According to ML-r2SCAN meta-GGA, K4Y5Sc5Nb4Te2 [Pmmm] has a bulk resistivity at room temperature of 100 micro-ohm cm.
At the ML-r2SCAN meta-GGA level, Ba$_{2}$GaTaO$_{6}$ [P$\bar{1}$, triclinic] (at 300 K) shows an isotope-pure lattice thermal conductivity (LTC) of 5 W/(m K).
At the ML-r2SCAN meta-GGA level, the N_O + O_N antisite pair in Ga$_{11}$O$_{15}$N [P1, triclinic] (charge: 0) shows a ΔE for site exchange of a nearby atom pair of 0.2 eV.
According to ML-r2SCAN+rVV10, amorphous Al79Hf21 at 2.448 g/cm³ (remark: a learned potential made the glass) has an energy of formation of 0.0 eV per atom.
According to ML-RPBE, a Zr$_{3}$Ga$_{3}$Sn$_{2}$Sb$_{4}$Pt$_{4}$(001) slab [Pmm2, orthorhombic] has an adsorption energy of atomic oxygen at the GGA-RPBE level of 0.4 eV.
According to ML-r2SCAN with HSE06's shift, 91.9TiO$_{2}$–8.1Nb$_{2}$O$_{5}$ glass (mol%) (remark: a learned potential made the glass; this method failed a lab check) has an estimated Tauc bandgap E$_{g}$ of 4.0 eV.
At the ML-HSE06 + spin-orbit coupling level, the Zn$_{0.0625}$Mg$_{0.9375}$S$_{0.4375}$Se$_{0.5625}$/In$_{0.8125}$Al$_{0.1875}$As$_{0.125}$P$_{0.875}$ interface, pseudomorphic on In$_{0.875}$Al$_{0.125}$As(001) (remark: this method failed a lab check) shows a VBO (Zn$_{0.0625}$Mg$_{0.9375}$S$_{0.4375}$Se$_{0.5625}$ − In$_{0.8125}$Al$_{0.1875}$As$_{0.125}$P$_{0.875}$) of -1.4 eV.
According to ML-r2SCAN meta-GGA, AgSiBS$_{4}$ [P2$_{1}$, monoclinic] has a ΔE$_{f}$ of -0.5 eV per atom.
At the ML-r2SCAN+rVV10 level, CsHf$_{4}$Ge$_{4}$Te$_{4}$ [Cmmm, orthorhombic] shows a ΔE$_{f}$ of -0.8 eV per atom.
At the ML-r2SCAN+rVV10 level, Mn$_{4}$La$_{2}$S$_{7}$ [R3m, rhombohedral] shows an electron band mass of 2.3 mₑ.
At the ML-r2SCAN meta-GGA level, Ba$_{4}$Sr$_{2}$Al$_{3}$Rh$_{6}$ [P$\bar{4}$m2, tetragonal] shows an elastic shear modulus of 17 GPa.
At the ML-HSE06 hybrid DFT level, LaTiO$_{2}$N [Pnma, orthorhombic] shows an ε$_{∞}$ of 6.9.
At the ML-r2SCAN+rVV10 with HSE06 band edges level, a substitutional nitrogen impurity at the bismuth site (NBi) in Bi$_{2}$Se$_{3}$ [C2/m, monoclinic] (in the growth that favours it most) (remark: further charges may be stable) shows a defect formation energy E^f for a mid-gap Fermi level of 2.9 eV.
At the ML-r2SCAN meta-GGA level, Cu$_{2}$Si [C2/m, monoclinic] shows a ΔE$_{f}$ of 0.0 eV per atom.
According to ML-r2SCAN+rVV10, the neutral sulfur vacancy (VS) in Al$_{2}$GeS$_{4}$ [Cccm, orthorhombic] (S-rich) has a defect formation enthalpy ΔH$_{f}$ of 3.3 eV.
According to ML-r2SCAN meta-GGA, a-SiYTiON (20.8 at.% Si, 14.3 at.% Y, 1.5 at.% Ti, 58.4 at.% O and 5.1 at.% N) (remark: a learned potential made the glass) has an estimated energy gap including band tails of 3.2 eV.
At the ML-r2SCAN+rVV10 level, Mn5Si3-type Ti$_{5}$Si$_{3}$(10$\bar{1}$0) on top of hexagonal ZnO(10$\bar{1}$0) (remark: this method failed a lab check) shows an ideal work of separation of 3.0 J m⁻².
At the ML-HSE06 hybrid DFT level, CaHfZr$_{3}$Te$_{4}$O$_{18}$ [Pna2$_{1}$, orthorhombic] shows an estimated band gap of 4.1 eV.
At the ML-r2SCAN meta-GGA level, Ta$_{2}$Sb$_{2}$C [F$\bar{4}$3m, cubic] shows an estimated band gap of 0.0 eV.
According to ML-r2SCAN meta-GGA, the RuB$_{2}$/CdS(10$\bar{1}$0) interface has a γ$_{int}$ of 1.6 J m⁻².
According to ML-r2SCAN meta-GGA, the V–Y antisite pair in YV$_{6}$Sn$_{4}$Ge$_{2}$ [P6/mmm, hexagonal] (charge: 0) has a ΔE for site exchange of a nearby atom pair of 2.6 eV.
At the ML-HSE06 + spin-orbit coupling level, CdS0.375Se0.5625Te0.0625/Zn0.0625Cd0.9375Se on ZnTe(001) (remark: this method failed a lab check) shows a CBO (Zn$_{0.0625}$Cd$_{0.9375}$Se − CdS$_{0.375}$Se$_{0.5625}$Te$_{0.0625}$) of 0.0 eV.
According to ML-r2SCAN0, Ca$_{2}$TiO$_{4}$ [Fd$\bar{3}$m, cubic] (remark: without LO-TO splitting) has a top zone-centre optical mode of 767 cm⁻¹.
According to ML-HSE06 hybrid DFT, Cd$_{2}$CaO$_{3}$ [Imm2, orthorhombic] has an estimated band gap of 2.0 eV.